Estimated by a model fitted to DFT

[ML-predicted r²SCAN+rVV10] cubic Cs₂SnCl₆(111)/orthorhombic Ag₂GeS₃(100) stack: interfacial work of separation = 0.2 J m⁻²
[ML-predicted r²SCAN+rVV10] monoclinic Ir₄Si₅(100)/hexagonal Ru₇B₃(0001) stack: interfacial work of separation = 4.1 J m⁻²
[ML-predicted r²SCAN+rVV10] PbFCl-type CaHBr(001)/cubic Xe(111) stack: interfacial work of separation = 0.2 J m⁻²
[ML-predicted r²SCAN+rVV10] hexagonal HfB₂(0001)/cubic ZnSe(111)B stack (remark: this method failed a lab check: work of separation): interfacial work of separation = 2.9 J m⁻²
[ML-predicted r²SCAN+rVV10] hexagonal Ru(0001)/hexagonal Sc₅Ge₃(0001) stack: interfacial work of separation = 3.4 J m⁻²
[ML-predicted r²SCAN+rVV10] RuAl(110)/AlF₃(101̄0) interface (remark: this method failed a lab check: a work of adhesion's change between two substrates): interfacial work of separation = 1 J m⁻²
[ML-predicted r²SCAN+rVV10] hexagonal NbN(101̄1)/cubic LaAlO₃(110) stack (remark: this method failed a lab check: work of separation): interfacial work of separation = 2.6 J m⁻²
[ML-predicted r²SCAN+rVV10] cubic PtSn₂(111)/orthorhombic InS(100) stack (remark: this method failed a lab check: work of separation): interfacial work of separation = 0.5 J m⁻²
[ML-predicted r²SCAN+rVV10] orthorhombic Pt₂Ge₃(100)/orthorhombic RuSb₂(110) stack (remark: this method failed a lab check: work of separation): interfacial work of separation = 1.6 J m⁻²
[ML-predicted r²SCAN+rVV10] hexagonal Zr₅Al₃C(101̄0)/antifluorite Li₂O(111) stack (remark: this method failed a lab check: work of separation): interfacial work of separation = 0.7 J m⁻²
[ML-predicted r²SCAN+rVV10] I4/mcm Hf2Ge(101) on R-3m Bi(01-15): interfacial work of separation = 1.7 J m⁻²
[ML-predicted r²SCAN+rVV10] Im-3m W(110) on I41/a SrMoO4(101) (remark: this method failed a lab check: work of separation): interfacial work of separation = 0.8 J m⁻²
[ML-predicted r²SCAN+rVV10] cubic YPd₃(100)/fcc Ni(100) stack: interfacial work of separation = 3.6 J m⁻²
[ML-predicted r²SCAN+rVV10] hexagonal Ho(0001)/cubic ZrN(100) stack: interfacial work of separation = 2.3 J m⁻²
[ML-predicted r²SCAN+rVV10] P-3m1 Sc2C(0001) on Cmcm BaPdS2(110) (remark: this method failed a lab check: work of separation): interfacial work of separation = 3.2 J m⁻²
[ML-predicted r²SCAN+rVV10] cubic ScPt₃(110)/half-Heusler VFeSb(110) stack (remark: this method failed a lab check: work of separation): interfacial work of separation = 4 J m⁻²
[ML-predicted r²SCAN+rVV10] I41/amd Sn(101) on Fm-3m Ag(110): interfacial work of separation = 1.7 J m⁻²
[ML-predicted r²SCAN+rVV10] bcc Cr(100)/trigonal SrZn₂P₂(0001) stack (remark: this method failed a lab check: work of separation): interfacial work of separation = 2.1 J m⁻²
[ML-predicted r²SCAN+rVV10] orthorhombic Y₄C₅(010)/cubic RbBr(110) stack (remark: this method failed a lab check: work of separation): interfacial work of separation = 0.7 J m⁻²
[ML-predicted r²SCAN+rVV10] Be(0001)/B-terminated TiB₂(0001) interface (remark: this method has passed no lab check, and failed one on pairs that react): interfacial work of separation = 4 J m⁻²
[ML-predicted r²SCAN+rVV10] hexagonal WC(101̄0)/tetragonal TiAl₃(112) stack: interfacial work of separation = 3.9 J m⁻²
[ML-predicted r²SCAN+rVV10] hexagonal Mo₂GaC(0001)/tetragonal Sn(110) stack: interfacial work of separation = 3.2 J m⁻²
[ML-predicted r²SCAN+rVV10] monoclinic Nb₂Se(100)/tetragonal Dy₂O₂Te(101) stack (remark: this method failed a lab check: work of separation): interfacial work of separation = 1.2 J m⁻²
[ML-predicted r²SCAN+rVV10] tetragonal CuBSe₂(110)/α-BiTaO₄(010) stack: interfacial work of separation = 0.4 J m⁻²